Estimates for ideal, clean interfaces

ML-estimated r2SCAN+rVV10 predicts that P63/mmc Mo2GaC(10-12) on P4/mmm NbRu(101) has a W_sep of 4.45 J/m2.

ML-estimated r2SCAN+rVV10 predicts that In (101) on a Ca-terminated CaSnO3 (010) (orthorhombic perovskite type) substrate (remark: this method failed a lab check: a work of adhesion's change between two substrates) has a W_sep of 0.75 J/m2.

ML-estimated r2SCAN+rVV10 gives a CuBSe2 (101)/t-HfO2 (101) junction a W_sep of 0.73 J/m2.

ML-estimated r2SCAN+rVV10 predicts that P63mc CdSe(11-20) on P6/mmm Li3N(10-10) has a W_sep of 0.65 J/m2.

ML-estimated r2SCAN+rVV10 predicts that an AgYTe2 (001)/BeS (110) junction has a W_sep of 0.28 J/m2.

ML-estimated r2SCAN+rVV10 predicts that a Co2MnAl (110)/SrS (100) junction (remark: this method failed a lab check: work of separation) has a W_sep of 0.9 J/m2.

ML-estimated r2SCAN+rVV10 gives a Pr2O2Te (101)/CdAs2 (100) junction a W_sep of 0.7 J/m2.

ML-estimated r2SCAN+rVV10 gives P63/mmc Ru(10-11) on I4/mcm Mo5Si3(110) a W_sep of 5.41 J/m2.

ML-estimated r2SCAN+rVV10 gives F-43m ScPdSb(110) on P63mc ZnO(0001)B a W_sep of 2.03 J/m2.

ML-estimated r2SCAN+rVV10 gives a Cu (110)/rhombohedral CuAlO2 (01-12) junction (remark: this method failed a lab check: work of separation) a W_sep of 1.28 J/m2.

ML-estimated r2SCAN+rVV10 gives a NdOCl (001)/NaBr (110) junction a W_sep of 0.34 J/m2.

ML-estimated r2SCAN+rVV10 predicts that a LaH2 (111)/Ir (100) junction has a W_sep of 3.83 J/m2.

ML-estimated r2SCAN+rVV10 predicts that Pm-3m YbPd(110) on R-3m NaHF2(11-20) (remark: this method failed a lab check: work of separation) has a W_sep of 0.84 J/m2.

ML-estimated r2SCAN+rVV10 gives a PtCoO2 (0001)/KLaTe2 (0001) junction (remark: this method failed a lab check: work of separation) a W_sep of 1.07 J/m2.

ML-estimated r2SCAN+rVV10 predicts that an Ac (111)/Fe3Al2Si4 (010) junction has a W_sep of 2.59 J/m2.

ML-estimated r2SCAN+rVV10 gives I4/mmm NbPd3(001) on P63/mmc AuSn(0001) a W_sep of 2.96 J/m2.